Q: What does ML-r²SCAN give for orthorhombic Ac₂Cd₂O₅ in Pna2₁, no. 33?
A: The hole mass is 1.52 m_e.

Q: What does ML-r2SCAN+rVV10 give for orthorhombic HgSiS₃ in Pnma, no. 62?
A: The shear modulus is 15.3 GPa.

Task: estimate the ML-r2SCAN with HSE06 band edges result for Al on Ti's site in Zn2Ti3O8 in P4332 (in the growth that favours it most) (remark: further charges may be stable).
Answer: formation energy with Fermi level in mid gap 0.76 eV

Q: What does ML-r2SCAN+rVV10 give for a bilayer of HfNCl (remark: this method failed a lab check)?
A: The work of separation is 0.251 J/m².

Q: What does ML-HSE give for Ge₃₇Se₂₉Te₂₃Si₁₁ glass (remark: a learned potential made the glass)?
A: The estimated gap without tail states is 1.65 eV.

Task: estimate the ML-r²SCAN result for the HfN/InAlP₂(001) interface.
Answer: interface energy 1.00 J/m²

Q: What does ML-r²SCAN give for the (1 0 0) surface plane of tetragonal BaHf₄Zr₂ in P4₂/mnm, no. 136?
A: The work function is 2.49 eV.

Q: What does ML-r²SCAN give for orthorhombic Zr₂GeN₄ in Immm, no. 71?
A: The shear modulus is 120 GPa.

Task: estimate the ML-r2SCAN+rVV10 result for monoclinic MoP₈PdPb₂O₁₈ in P2₁/m, no. 11.
Answer: hole mass 4.9 m_e

Q: What does ML-HSE give for monoclinic RbLaPd₂O₆ in C2/c, no. 15?
A: The estimated band gap is 2.56 eV.

Task: estimate the ML-r2SCAN+rVV10 result for the (11-20) surface plane of trigonal Cs₂NaHgAsSe in P-3m1, no. 164.
Answer: surface energy 0.29 J/m²

Q: What does ML-r2SCAN+rVV10 give for the (1 0 -2) surface plane of monoclinic C₇H₆O₃S in P2₁/c, no. 14?
A: The ionization potential is 5.62 eV.

Q: What does ML-r²SCAN give for tetragonal SrAc₂O₄ in I-42d, no. 122 (remark: without LO-TO splitting)?
A: The highest zone-center phonon frequency is 452 cm⁻¹.

Q: What does ML-r²SCAN give for the (1 1 0) surface plane of orthorhombic Zr₂Ta₂Nb₂C₃N₃ in Pnma, no. 62?
A: The work function is 3.26 eV.

Q: What does ML-r²SCAN give for TiCa on amorphous Al2O3 (remark: a learned potential made the glass; this method failed a lab check)?
A: The effective work function is 3.27 eV.

Task: estimate the ML-r²SCAN result for a solid solution of selenium in titanium at a temperature of 700 K.
Answer: free energy of segregation to grain boundaries -0.58 eV